Machine-learning estimates for known or invented materials

nickel cobalt boride (Ni₂Co₅B₄) in C2/m by ML-r2SCAN meta-GGA → highest plasma frequency 3.5 eV
intermetallic Al₉Zn₃GaNi₃ in C2/m by ML-r2SCAN meta-GGA → highest plasma frequency 6.0 eV
intermetallic Nb₄CoGa in Cm by ML-r2SCAN meta-GGA → highest plasma frequency 3.1 eV
La3Rh2Al9 in Immm by ML-r2SCAN meta-GGA → highest plasma frequency 2.9 eV
scandium palladium antimonide (ScPd₅Sb) in P4/mmm by ML-r2SCAN meta-GGA → highest plasma frequency 3.0 eV
Y2CoIr3Ge4 in P-4m2 by ML-r2SCAN meta-GGA → highest plasma frequency 4.0 eV
platinum gold silicide (Pt₃AuSi₆) in R3̄m by ML-r2SCAN meta-GGA → highest plasma frequency 5.6 eV
Co2Cu3As2Ir3N2 in P-1 by ML-r2SCAN meta-GGA → highest plasma frequency 2.7 eV
intermetallic HfYPdCu in P4mm by ML-r2SCAN meta-GGA → highest plasma frequency 4.9 eV
Sn₆BS₂ in C2/m by ML-r2SCAN+rVV10 → highest plasma frequency 3.9 eV
Ca2CoZn4Sn2 in I4/mmm by ML-r2SCAN meta-GGA → highest plasma frequency 3.2 eV
intermetallic La₁₅Ni₈Mo₂Ru₃ in C2/m by ML-r2SCAN meta-GGA → highest plasma frequency 2.2 eV
TaIn4Rh3 in Immm by ML-r2SCAN meta-GGA → highest plasma frequency 4.3 eV
Rh₆PtPd₃Co₂V₄ in P6₃/mmc by ML-r2SCAN meta-GGA → highest plasma frequency 3.4 eV
intermetallic Ru₄Ga₃Al in Pmmm by ML-r2SCAN meta-GGA → highest plasma frequency 7.1 eV
intermetallic Y₂ScIr₃ in Cmmm by ML-r2SCAN meta-GGA → highest plasma frequency 5.5 eV
vanadium zinc gallium carbide (V₄ZnGaC₂) in P6̄m2 by ML-r2SCAN meta-GGA → highest plasma frequency 3.2 eV
cobalt iridium hydride (CoIr₅H) in P4/mmm by ML-r2SCAN meta-GGA → highest plasma frequency 5.8 eV
intermetallic Zr₁₂CoSn₄Ir₃ in P3̄ by ML-r2SCAN meta-GGA → highest plasma frequency 3.4 eV
intermetallic Ti₈Ga₂Co₂Tc₅ in C2/m by ML-r2SCAN meta-GGA → highest plasma frequency 2.8 eV
intermetallic Y₃Au in Pnma by ML-r2SCAN meta-GGA → highest plasma frequency 1.6 eV
intermetallic HfNbRu₂ in P4/mmm by ML-r2SCAN meta-GGA → highest plasma frequency 4.9 eV
calcium yttrium rhodium germanide (CaYRh₄Ge₄) in P4/mmm by ML-r2SCAN meta-GGA → highest plasma frequency 4.6 eV
intermetallic La₃Ru in P4/mmm by ML-r2SCAN meta-GGA → highest plasma frequency 3.7 eV
yttrium nickel gold silicide (Y₂Ni₃AuSi₄) in P4̄m2 by ML-r2SCAN meta-GGA → highest plasma frequency 5.4 eV
intermetallic AlCoAuPt in Pmmm by ML-r2SCAN meta-GGA → highest plasma frequency 4.5 eV
intermetallic Y₇MgBiRh₇ in R3m by ML-r2SCAN meta-GGA → highest plasma frequency 3.1 eV
barium nickel gold boride (Ba₂Ni₆AuB) in R3̄m by ML-r2SCAN meta-GGA → highest plasma frequency 2.2 eV
intermetallic Ba₄V₁₆PtRh₃ in Pmma by ML-r2SCAN meta-GGA → highest plasma frequency 2.4 eV
titanium tantalum oxide (TiTa₂O) in P4₂/mmc by ML-r2SCAN meta-GGA → highest plasma frequency 3.0 eV
yttrium molybdenum germanide (YMoGe) in Pnma by ML-r2SCAN meta-GGA → highest plasma frequency 3.5 eV
IrPt in C2/m by ML-r2SCAN meta-GGA → highest plasma frequency 7.5 eV